Surrogate-model predictions

| compound | symmetry | system | theory | remark | result |
|---|---|---|---|---|---|
| monoclinic HfO2 | - | Li substituting for Hf paired with a Si_O substitution | ML-HSE06 | shallow levels aren't counted | thermodynamic -3/-4 level above the valence band 4.42 eV |
| 4H-SiC | P63mc | Mg on Si's site next to vanadium (V, which isn't a vacancy) on C's site | estimated HSE06 | shallow levels aren't counted | transition level above valence band (0/-1) 1.41 eV |